Rough figures, taken from calculations and perturbed at random

1. wurtzite GaN (space group P63mc), Sc-on-Ga substitution as a nearest neighbour of substitutional F on the N site: approximate HSE06 binding energy (positive if they attract) (Fermi level at the conduction band's bottom) 0.58 eV